Estimated by a model fitted to DFT

- HfO2 in Pca21, Si_int(-2), polar orthorhombic: estimated r2SCAN migration energy 1 eV
- 4H-SiC in P63mc, substitutional Se on the Si site and the V_C defect on neighbouring sites: estimated HSE06 binding energy (positive if they attract) (Se_Si(+2) + v_C(+1) → Se_Si–v_C(+3)) 0.7 eV